# Neural-network predictions for materials that may not exist

We ran ML-r²SCAN+rVV10 with HSE06 band edges on monolayer SnSe2 on Pb(100) (remark: this method failed a lab check) and found that its electron barrier is 0.06 eV.